{"compound": "Cs2W2O7", "space_group": "P-1, #2", "system": "oxygen self-interstitial", "method": "ML-r²SCAN with HSE06 band edges", "remark": "further charges may be stable", "transition level above valence band (+1/0) [eV]": 1.33}
{"compound": "Mg3V4PdBr8F8", "space_group": "Imm2, #44", "method": "ML-r²SCAN+U", "estimated band gap [eV]": 0.39}